| crystal | space group | functional | static dielectric constant |
|---|---|---|---|
| AgLaO8W2 | P-1, triclinic | ML-HSE06 | 15 |
| CuF6Mg2 | Cmce, orthorhombic | ML-r2SCAN and HSE06 | 5.6 |
| ordered CaHf0.75Ti0.25O3 | I4mm, tetragonal | ML-r2SCAN and r2SCAN+rVV10 | 44 |
| CaN2Ti | Pna21, orthorhombic | ML-r²SCAN | 15 |
| Na2NiO7V2 | P-421m, tetragonal | ML-r2SCAN+U and HSE06 | 7 |
| Ba2CaH6 | P-6m2, hexagonal | ML-r²SCAN | 12 |
| CsFeMo2O8 | P-3 | ML-r2SCAN+U and HSE06 | 8 |
| MnS7Sc4 | Cm, monoclinic | ML-r2SCAN and r2SCAN+rVV10 | 26 |
| Cd3In2S6 | P3m1, trigonal | ML-r2SCAN and r2SCAN+rVV10 | 12 |
| Ag2F7Hf | C2/c, monoclinic | ML-r²SCAN | 18 |
| OSc2Se2 | C2/m, monoclinic | ML-r2SCAN and r2SCAN+rVV10 | 18 |
| BaGaRhAu2Se5 | C2/m | ML-r2SCANh | 16 |
| CaCuTe3Y | P21/m, monoclinic | ML-r2SCAN and r2SCAN+rVV10 | 15 |
| LiNbCu2TcO8 | P4322 | ML-r²SCAN | 32 |
| Fe3MgO5 | P21/m, monoclinic | ML-r2SCAN+U and HSE06 | 19 |
| Ge2La4O15Pa4Se5 | I41/amd, tetragonal | ML-r²SCAN | 23 |